# Learned estimates of DFT results for possibly hypothetical materials (not simulated directly)

With ML-optB86b-vdW, we obtain for Y4Ti15Te6Rh (P2/m, No. 10) a formation energy of -0.57 eV/atom. With ML-DFT-r2SCAN, we obtain for a-Cu0.74La0.26 (remark: a learned potential made the glass) a density of 7.58 g/cm³. Calculations on CaAs2O6 (C2/m) with ML-DFT-r2SCAN (remark: without LO-TO splitting) yield a highest zone-center phonon frequency of 763 cm-1. Calculations on a film of Ho0.7Y0.3O1.5 on GaN with ML-r2SCAN with hybrid band edges (remark: a learned potential made the glass; this method failed a lab check; 4f levels left out) yield an electron barrier of 1.29 eV. With ML-DFT-r2SCAN, we obtain for Ba2Rh3IrGe4 (P-4m2, No. 115) a shear modulus of 44.8 GPa. Calculations on Co15Hf48GeN16 (Fmm2) with ML-DFT-PBEsol yield a bulk modulus of 187 GPa. With ML-r2SCAN+rVV10 with HSE06 band edges, we obtain for CuAu(101) on PbF2(111) (fluorite structure) an electron barrier of 2.51 eV. With ML-DFT-r2SCAN, we obtain for Ni2Pd2Au (I4/mmm, No. 139) a plasma frequency of 5.98 eV. Calculations on the monolayer MoS2/1T-TaS2 interface with ML-r2SCAN+rVV10 with HSE06 band edges (remark: this method failed a lab check) yield an electron barrier of 1.06 eV. Calculations on La3Ga10Co4Cu3Mo2 (P222, No. 16) with ML-DFT-r2SCAN yield a plasma frequency of 2.10 eV. With ML-DFT-PBEsol, we obtain for ScSb7O12 (R3, No. 146) a bulk modulus of 23.9 GPa. With ML-r2SCAN+U, we obtain for Ca2ScMoO6 (C2/m, No. 12) a hole mass of 6.2 m_e. With ML-r2SCAN+rVV10, we obtain for Be5Te4Se (I-4, No. 82) (for T = 300 K) an isotopically pure lattice thermal conductivity of 58 W/(m K). With ML-DFT-HSE06, we obtain for a (10-14)-oriented surface of LiBeAlO3 (R3m, No. 160) (from the bulk band edges) an ionization energy of 7.46 eV. With ML-DFT-r2SCAN, we obtain for a (010)-oriented surface of Th3In2Ge (Cmmm, No. 65) a surface energy of 0.93 J/m2. Calculations on Ac2TiP2C2N4 (I-42m, No. 121) with ML-DFT-r2SCAN yield a predicted band gap of 0.81 eV.